| crystal | symmetry | case | method | IP [eV] |
|---|---|---|---|---|
| CsGaSi3P4 | P21/m | (20-1) surface | ML-r2SCAN+rVV10 | 3.04 |
| barium cobalt fluoride (BaCo2F6) | P-31m | (2-1-11) surface plane | ML-DFT (r2SCAN) | 4.81 |
| magnesium cadmium phosphide (MgCd2P2) | P-3m1 | (10-10) surface plane | ML-DFT (r2SCAN) | 4.33 |
| Mn2OTe | Pmmn | (201) surface plane | ML-DFT (r2SCAN) | 4.56 |
| Hf6TeO6N6 | R-3 | (31-42) surface plane | ML-DFT (r2SCAN) | 5.21 |
| C16H17NO5S | P-1 | (010) surface plane | ML-DFT (r2SCAN) | 5.43 |
| Mg3Si4Ge2O15 | P3 | (10-10) surface | ML-DFT (r2SCAN) | 7.46 |
| ordered In2Sn2Se1.5S3.5 | P21 | (301) surface plane | ML-r2SCAN+rVV10 | 5.47 |
| radium manganese oxide (Ra2Mn15O32) | R-3 | (0001) surface plane | ML-DFT (r2SCAN) | 5.63 |
| MgSr2TeO6 | P-1 | (10-1) surface plane | ML-DFT (r2SCAN) | 4.88 |
| sodium indium phosphide (Na3InP2) | P21/c | (10-2) surface plane | ML-DFT (r2SCAN) | 3.18 |
| ordered In0.5Ga0.5S | P2/m | (10-1) surface plane | ML-r2SCAN+rVV10 | 5.99 |
| BaAgAsO4 | P3m1 | (11-20) surface plane | ML-DFT (r2SCAN) | 5.87 |
| CoRe2O8 | P-3m1 | (01-12) surface | ML-DFT (r2SCAN) | 7.33 |
| Cs2GeTe4 | Pnma | (101) surface | ML-r2SCAN+rVV10 | 4.05 |
| magnesium beryllium cadmium telluride (Mg2BeCd3Te6) | P21 | (100) surface plane | ML-DFT (r2SCAN) | 5.83 |
| zinc tin sulfide (Zn2SnS4) | I-42m | (101) surface plane | ML-DFT (r2SCAN) | 6.62 |
| calcium iron oxide (Ca3Fe2O6) | Pc | (010) surface plane | ML-DFT (r2SCAN) | 4.79 |
| Cu3Mg7Ge7N15 | P-1 | (001) surface plane | ML-DFT (PBEsol) | 4.20 |
| CaBa3GeN4 | P-62c | (0001) surface plane | ML-DFT (r2SCAN) | 1.83 |
| Ga2IrTa3O12 | P21/c | (111) surface | ML-DFT (r2SCAN) | 5.87 |
| Ni15RhN8O32 | P-1 | (11-1) surface | ML-r2SCAN+U | 5.06 |
| Cd4ZnSe5 | R3m | (0001) surface | ML-r2SCAN+rVV10 | 5.84 |
| Sc4TeMoO12 | I-4c2 | (001) surface plane | ML-DFT (r2SCAN) | 7.61 |
| AgSb2F11 | I4/mcm | (103) surface plane | ML-DFT (r2SCAN) | 8.54 |
| CsAuSe3 | C2/c | (13-1) surface | ML-r2SCAN+rVV10 | 4.66 |
| Ag2NbO4H | P21 | (101) surface plane | ML-r2SCAN+rVV10 | 5.86 |
| GaAlI4 | Pnna | (101) surface | ML-DFT (r2SCAN) | 6.24 |
| LuBO3 | Cmcm | (010) surface | ML-DFT (r2SCAN) | 6.78 |
| potassium mercury oxide (K2HgO2) | I4/mmm | (109) surface plane | ML-DFT (r2SCAN) | 4.01 |
| thallium tungsten oxide (Tl2WO4) | P-3m1 | (0001) surface plane | ML-DFT (r2SCAN) | 5.82 |
| Bi3KO4Cl2 | Cmcm | (010) surface plane | ML-DFT (r2SCAN) | 5.95 |